Neural-network predictions for materials that may not exist (not simulated directly):

Ca₃Mg₂GeBi₄Te₁₂ (P1̄) / ML-r2SCAN+rVV10 / κ_L (avg., isotopically pure, 300 K, r2SCAN-BTE) 0.8 W/m-K
Cu₅MgO₈ (R3̄m) / ML-r²SCAN / electron-phonon resistivity at 300 K 49 uOhm cm
Ba₂MgTe₂O₈·2H₂O (P1̄) / ML-r²SCAN / estimated band gap 4.0 eV
Fe₀.₉₃B₀.₀₇ metallic glass / ML-r²SCAN (remark: a learned potential made the glass) / mass density 7.5 g/cm^3
Fe₅WTa₄ (I4/m) / ML-r²SCAN / G 87 GPa
Hf₇Se (I4/mmm) / ML-r²SCAN / G 51 GPa
MoDyO₄Br (P1̄) / ML-r²SCAN (remark: 4f levels left out) / estimated band gap 2.2 eV
PbPtTi(110) (F4̄3m) / ML-r2SCAN+rVV10 / specific surface energy 1.7 J/m2
Rh₈Pt₇Mg₁₆La (P4/mmm) / ML-r²SCAN / G 58 GPa
Pd₄Ga₈Sc₉Sr₃ (P1) / ML-r²SCAN / estimated band gap 0.0 eV
FeSi-type RhSi(110)/TiAl(101) interface / ML-r2SCAN+rVV10 (remark: this method failed a lab check) / work of separation 3.3 J/m2
U₂CaSrO₈ (P2/m) / ML-HSE / estimated band gap 3.5 eV